Surrogate-model predictions

Compound  Theory  Remark  Ideal work of separation [J/m2]
hexagonal titanium monoselenide (101̄0)/hexagonal Pt₂Si₃(0001)  surrogate r2SCAN+rVV10  -  1.3
cobalt aluminide (110)/dimolybdenum carbide (110)  surrogate r2SCAN+rVV10  this method has passed no lab check, and failed one on pairs that react  3.9
fcc rhodium(111)/cubic CsHgF₃(110)  surrogate r2SCAN+rVV10  this method failed a lab check: work of separation  1.2
tetragonal niobium arsenide (103)/orthorhombic yttrium fluoride (101)  surrogate r2SCAN+rVV10  this method failed a lab check: work of separation  0.5
tetragonal chromium dioxide (100)/cubic sodium fluoride (100)  surrogate r2SCAN+rVV10  this method failed a lab check: work of separation  0.5
Pnma PtSi(100) on P-421m BaTe3(101)  surrogate r2SCAN+rVV10  this method failed a lab check: work of separation  1.3
monoclinic niobium diarsenide (001)/cubic AuZn(100)  surrogate r2SCAN+rVV10  -  2.5
P6/mmm AlB2(10-11) on Pnma Sb2Se3(100)  surrogate r2SCAN+rVV10  this method failed a lab check: work of separation  0.8
orthorhombic Pd₇Se₄(110)/rhombohedral NaRhO₂(0001)  surrogate r2SCAN+rVV10  this method failed a lab check: work of separation  1.2
α-V₃S(110)/tetragonal SrNb₄O₆(001)  surrogate r2SCAN+rVV10  -  1.6
P6/mmm SrAg5(10-10) on Pm-3m HfRu(110)  surrogate r2SCAN+rVV10  -  2.4
ruthenium(0001)/sodium oxide (111)  surrogate r2SCAN+rVV10  this method failed a lab check: a work of adhesion's change between two substrates  0.8
cubic ScPt₃(100)/cubic ceria(111)  surrogate r2SCAN+rVV10  this method failed a lab check: work of separation  1.9
trigonal tantalum hemicarbide (011̄1)/orthorhombic Ag₂GeS₃(010)  surrogate r2SCAN+rVV10  this method failed a lab check: work of separation  2.4
cubic calcium(110)/hexagonal hafnium(0001)  surrogate r2SCAN+rVV10  -  1.7
fcc cobalt(111)/rhombohedral Ba₃As₂O₈(0001)  surrogate r2SCAN+rVV10  this method failed a lab check: work of separation  0.4
Fm-3m Rh(100) on P4/nmm WO3(001)  surrogate r2SCAN+rVV10  this method failed a lab check: work of separation  1.1
rhodium(111)/La-terminated lanthanum oxyorthosilicate (010)  surrogate r2SCAN+rVV10  this method failed a lab check: a work of adhesion's change between two substrates  1.2
rhombohedral strontium cyanamide (011̄2)/tetragonal zinc tin phosphide (110)  surrogate r2SCAN+rVV10  -  0.9
hexagonal molybdenum ditelluride (0001)/trigonal BaMg₂Bi₂(0001)  surrogate r2SCAN+rVV10  -  0.4
Im-3m Na(111) on P63/mmc MoSe2(0001)  surrogate r2SCAN+rVV10  this method failed a lab check: work of separation  0.7
rhombohedral gallium oxide (011̄2)/trigonal Rb₂PtC₂(101̄0)  surrogate r2SCAN+rVV10  -  0.6
hexagonal titanium monoselenide (101̄0)/hexagonal zinc oxide (101̄0)  surrogate r2SCAN+rVV10  this method failed a lab check: work of separation  1.1
B2 HoRh(100)/zircon-type hafnium silicate (101)  surrogate r2SCAN+rVV10  this method failed a lab check: work of separation  2.1
Ir(001) on Ni2B(101) (CuAl2 structure)  surrogate r2SCAN+rVV10  this method has passed no lab check, and failed one on pairs that react  4.9
cubic LaRu₂(100)/orthorhombic hafnium disilicide (010)  surrogate r2SCAN+rVV10  -  4.2
NaTl-type LiGa(111)/rhombohedral PdCoO₂(0001)  surrogate r2SCAN+rVV10  -  3.2
Pm-3m ThTe(110) on Fm-3m Ag(100)  surrogate r2SCAN+rVV10  -  1.6
rhenium(0001)/TaN-terminated tungsten carbide-structured tantalum nitride (101̄1)  surrogate r2SCAN+rVV10  this method has passed no lab check, and failed one on pairs that react  4.1
Im-3m Cs(110) on P4/nmm ZrSiSe(001)  surrogate r2SCAN+rVV10  -  0.8
orthorhombic calcium sulfate (001)/tetragonal Th₂N₂Te(101)  surrogate r2SCAN+rVV10  -  0.6
hexagonal zinc oxide (0001)A/trigonal magnesium chloride (0001)  surrogate r2SCAN+rVV10  -  0.5